Properties predicted by machine learning for materials that may not exist

ML-DFT-r2SCAN run on Hf3Ni in Pm-3n, neutral Ni vacancy, Ni-rich finished: defect formation energy = 2.26 eV
ML-DFT-r2SCAN run on NiAuSi₂ in P2₁/m, Va_Ni⁰ center, Ni-rich finished: defect formation energy = 1.80 eV
ML-DFT-r2SCAN run on Ba(S₂)₃ in Imm2, Va_S⁰ center, S-rich finished: defect formation energy = 0.06 eV
ML-DFT-r2SCAN run on BaGa₂O(BO₃)₂ in R32, Va_O⁰ center, O-rich finished: defect formation energy = 4.25 eV
ML-DFT-r2SCAN run on Co₈PdSe₈ in Fm-3m, Va_Co⁰ center, Co-rich finished: defect formation energy = 0.17 eV
ML-r2SCAN+rVV10 run on B2O2S in Cm, neutral B vacancy, B-rich finished: defect formation energy = 5.89 eV
ML-DFT-r2SCAN run on BaAu₃Si in P4/nmm, Va_Si⁰ center, Si-rich finished: defect formation energy = 0.90 eV
ML-DFT-r2SCAN run on Be₈BCl₃F₁₆ in Imm2, Va_F⁰ center, F-rich finished: defect formation energy = 6.75 eV
ML-DFT-r2SCAN run on Sr2HfZrO6 in P21/c, neutral O vacancy, O-rich finished: defect formation energy = 7.22 eV
ML-r2SCAN+rVV10 run on ordered Mg₀.₇₅Cd₀.₂₅S in P-43m, Va_S⁰ center, S-rich finished: defect formation energy = 3.96 eV
ML-DFT-r2SCAN run on Cr₃V₃C in Fd-3m, Va_C⁰ center, C-rich finished: defect formation energy = 2.49 eV
ML-DFT-r2SCAN run on MgTi3Fe4 in Cmmm, neutral Mg vacancy, Mg-rich finished: defect formation energy = 1.63 eV
ML-DFT-r2SCAN run on SrMo₃Al₂Ir₂O₁₂ in R-3, Va_O⁰ center, O-rich finished: defect formation energy = 4.47 eV
ML-DFT-r2SCAN run on BaMgZnV₂O₈ in Iba2, Va_Ba⁰ center, Ba-rich finished: defect formation energy = 11.08 eV
ML-DFT-r2SCAN run on Zr₃Al in Pm-3n, Va_Zr⁰ center, Zr-rich finished: defect formation energy = 2.23 eV
ML-DFT-r2SCAN run on Co₆RhPt in P4/mmm, Va_Rh⁰ center, Rh-rich finished: defect formation energy = 1.75 eV